Estimates for ideal, clean interfaces

formula, method, remark, work of separation [J m-2]
Imm2 SrSi6N8(100) on I4/mmm Ba3In2O6(001), ML-r²SCAN+rVV10, -, 1.44
cubic TmAu(100) with a tetragonal WSi2(001) overlayer, ML-r²SCAN+rVV10, -, 3.81
Fm-3m YSe(100) on R3m NiS(10-11), ML-r²SCAN+rVV10, -, 1.97
orthorhombic Bi2GeO5(100) with a tetragonal W2B(001) overlayer, ML-r²SCAN+rVV10, this method failed a lab check: work of separation, 3.73
tetragonal BaZrN2(001) with an orthorhombic Ba2ZnAs2(010) overlayer, ML-r²SCAN+rVV10, -, 0.51
Fd-3m Bi2Sn2O7(110) on P42/mnm MgH2(100), ML-r²SCAN+rVV10, -, 0.83
zircon-type HfSiO4(110) with a tetragonal Mo3B2(100) overlayer, ML-r²SCAN+rVV10, this method failed a lab check: work of separation, 1.42
zircon-type YVO4(100) with a fcc Co(110) overlayer, ML-r²SCAN+rVV10, this method failed a lab check: work of separation, 1.16
B2 TiTc(111) with a tetragonal Ta2Si(112) overlayer, ML-r²SCAN+rVV10, -, 5
monoclinic As2Se3(010) with a cubic LuRh2(110) overlayer, ML-r²SCAN+rVV10, this method failed a lab check: work of separation, 2.11
tetragonal ZrSiSe(001) with an orthorhombic Ta3S2(010) overlayer, ML-r²SCAN+rVV10, -, 0.29
cubic AlP(110) with a cubic BAs(110) overlayer, ML-r²SCAN+rVV10, -, 1.44
cubic AlAs(100) with an orthorhombic CuTe(001) overlayer, ML-r²SCAN+rVV10, this method failed a lab check: work of separation, 0.47
Ir(001)/V-ended A15-structured V3Si(111) stack, ML-r²SCAN+rVV10, "this method has passed no lab check, and failed one on pairs that react", 6.09
Pd(001)/TaN(10−11) (ε-TaN type) stack, ML-r²SCAN+rVV10, "this method has passed no lab check, and failed one on pairs that react", 3.63
P63/mmc Ti2GaC(0001) on C2/m As2Te3(100), ML-r²SCAN+rVV10, this method failed a lab check: work of separation, 3.29
tetragonal TiSb2(101) with a tetragonal Hf2Si(101) overlayer, ML-r²SCAN+rVV10, -, 2.87
P63/mmc V2AlC(10-10) on P63/mmc Al5C3N(0001), ML-r²SCAN+rVV10, this method failed a lab check: work of separation, 1.07
rhombohedral BaSiF6(11-20) with a CsCl-type NdHg(100) overlayer, ML-r²SCAN+rVV10, this method failed a lab check: work of separation, 0.71
monoclinic BaBiO3(010) with a cubic GaSb(110) overlayer, ML-r²SCAN+rVV10, -, 1.32
Pm-3n Mo3Ga(100) on P42/mnm TaO2(100), ML-r²SCAN+rVV10, -, 2.61
hexagonal Tc(0001) with a cubic ScB12(111) overlayer, ML-r²SCAN+rVV10, -, 6.09
hexagonal SrCuAs(0001) with an orthorhombic AgCu2PS4(010) overlayer, ML-r²SCAN+rVV10, -, 0.87
cubic YH2(111) with an orthorhombic PtGe2(101) overlayer, ML-r²SCAN+rVV10, -, 2.06